# Learned estimates of DFT results for possibly hypothetical materials

We ran ML-r²SCAN+rVV10 on P6_3/mmc Ti3Al(10-10) on top of P6_3/mmc K3P(0001) (remark: this method failed a lab check) and found that its work per unit area to separate the interface into two free surfaces is 1.03 J m-2.
We ran ML-r²SCAN+rVV10 on Fm-3m HfC(100) on top of Fm-3m YSb(100) (remark: this method failed a lab check) and found that its work per unit area to separate the interface into two free surfaces is 1.18 J m-2.
When Fm-3m Al(100) on top of R-3m RbLuSe2(0001) is calculated with ML-r²SCAN+rVV10 (remark: this method failed a lab check), the work per unit area to separate the interface into two free surfaces is 0.31 J m-2.
When Pnma GeSe(001) on top of Fm-3m Rh(111), fit 2 is calculated with ML-r²SCAN+rVV10 (remark: this method failed a lab check), the work per unit area to separate the interface into two free surfaces is 2.18 J m-2.
When Pbcn W2C(010) on top of I4_1/amd ZrSiO4(100) is calculated with ML-r²SCAN+rVV10 (remark: this method failed a lab check), the work per unit area to separate the interface into two free surfaces is 1.90 J m-2.
We ran ML-r²SCAN+rVV10 on Fm-3m KBr(100) on top of P4_12_12 SiO2(001) (remark: this method failed a lab check) and found that its work per unit area to separate the interface into two free surfaces is 0.97 J m-2.
When P6_3mc InN(10-10) on top of I-42d CuGaS2(110) is calculated with ML-r²SCAN+rVV10 (remark: this method failed a lab check), the work per unit area to separate the interface into two free surfaces is 1.14 J m-2.
We ran ML-r²SCAN+rVV10 on R-3m CdCl2(0001) on top of Fm-3m LaSe(100) (remark: this method failed a lab check) and found that its work per unit area to separate the interface into two free surfaces is 0.79 J m-2.
We ran ML-r²SCAN+rVV10 on I4/mmm SrO2(001) on P63mc AlN(11-20) (remark: this method failed a lab check) and found that its work per unit area to separate the interface into two free surfaces is 1.10 J m-2.
We ran ML-r²SCAN+rVV10 on Fd-3m TiW(111) [bcc (111)] on top of P6_3mc MoN(11-20) (remark: this method failed a lab check) and found that its work per unit area to separate the interface into two free surfaces is 5.28 J m-2.
When F-43m InP(100) on top of Pm-3m Ca3PN(100) is calculated with ML-r²SCAN+rVV10 (remark: this method failed a lab check), the work per unit area to separate the interface into two free surfaces is 1.62 J m-2.
When P4_2/nmc HfO2(001) on top of I-42m Cu2CdSnTe4(001) is calculated with ML-r²SCAN+rVV10 (remark: this method failed a lab check), the work per unit area to separate the interface into two free surfaces is 0.37 J m-2.
We ran ML-r²SCAN+rVV10 on P2_1 Te2O5(001) on top of Cm ScAl3N4(010) [wurtzite (11-20)] (remark: this method failed a lab check) and found that its work per unit area to separate the interface into two free surfaces is 1.97 J m-2.
We ran ML-r²SCAN+rVV10 on Im-3m Ta(110) on top of R-3m NaYS2(0001), fit 3 (remark: this method failed a lab check) and found that its work per unit area to separate the interface into two free surfaces is 0.45 J m-2.
We ran ML-r²SCAN+rVV10 on P6_3mc MoN(10-10) on top of R-3 CaSnF6(01-12) (remark: this method failed a lab check) and found that its work per unit area to separate the interface into two free surfaces is 1.34 J m-2.
We ran ML-r²SCAN+rVV10 on P6422 TaSi2(0001) on Pmn21 Ag3AsS4(010) (remark: this method failed a lab check) and found that its work per unit area to separate the interface into two free surfaces is 1.79 J m-2.
We ran ML-r²SCAN+rVV10 on Fm-3m TiN(100) on top of R-3m NaN3(01-12) (remark: this method failed a lab check) and found that its work per unit area to separate the interface into two free surfaces is 0.49 J m-2.
We ran ML-r²SCAN+rVV10 on P6_3mc GaN(0001)A on top of Cmc2_1 Rb2S3(100) (remark: this method failed a lab check) and found that its work per unit area to separate the interface into two free surfaces is 1.46 J m-2.
We ran ML-r²SCAN+rVV10 on P213 FeSi(100) on P-4m2 CdZnTe2(100) [zincblende (110)] (remark: this method failed a lab check) and found that its work per unit area to separate the interface into two free surfaces is 1.29 J m-2.
We ran ML-r²SCAN+rVV10 on Pnma GdScO3(100) on top of I-42d CdSnP2(100) (remark: this method failed a lab check) and found that its work per unit area to separate the interface into two free surfaces is 0.78 J m-2.
When P21/m HfS3(001) on Fm-3m LuS(100) is calculated with ML-r²SCAN+rVV10 (remark: this method failed a lab check), the work per unit area to separate the interface into two free surfaces is 1.66 J m-2.
When R-3c GaF3(01-12) on top of 6H SiC(10-10), fit 3 is calculated with ML-r²SCAN+rVV10 (remark: this method failed a lab check), the work per unit area to separate the interface into two free surfaces is 1.91 J m-2.
We ran ML-r²SCAN+rVV10 on Imm2 Cu2SnTe3(010) on Ia-3 Tm2O3(110) (remark: this method failed a lab check) and found that its work per unit area to separate the interface into two free surfaces is 0.53 J m-2.
When I-4 Ni3P(110) on Fm-3m CdF2(110), fit 3 is calculated with ML-r²SCAN+rVV10 (remark: this method failed a lab check), the work per unit area to separate the interface into two free surfaces is 1.05 J m-2.